Estimates from a network trained on simulations for known or invented materials (not calculations).

Task: estimate the ML-r2SCAN+D3 result for amorphous Ga6As19Se64S11 (remark: a learned potential made the glass).
Answer: predicted gap without tail states 1.5 eV